crystal & space group & theory & density of states at the Fermi energy [per eV per atom] \\
\hline
HfCoIr & P4/nmm & ML-DFT (r2SCAN) & 0.494 \\
SnTe₂Se & Cmcm & ML-r2SCAN+rVV10 & 0.358 \\
CaLaIn4CuIr & R3m & ML-DFT (r2SCAN) & 0.520 \\
InMn₂Y & P4/mmm & ML-DFT (r2SCAN) & 0.633 \\
Y₃SrSe₄ & Pm-3m & ML-r2SCAN+rVV10 & 0.405 \\
Y7Fe2Bi2 & Imm2 & ML-DFT (r2SCAN) & 0.492 \\
UY6Sc2 & P-62m & ML-DFT (r2SCAN) & 1.06 \\
LaScRhIr & F-43m & ML-DFT (r2SCAN) & 0.349 \\